Estimates for ideal, clean interfaces

LaZn(100) [Pm-3m]/Mg(10-11) [P63/mmc] stack by ML-predicted r2SCAN+rVV10 → work of separation 1.82 J/m²
Pm-3m TiIr3(100) on C2/m TaSb2(10-1) by ML-predicted r2SCAN+rVV10 → work of separation 2.82 J/m²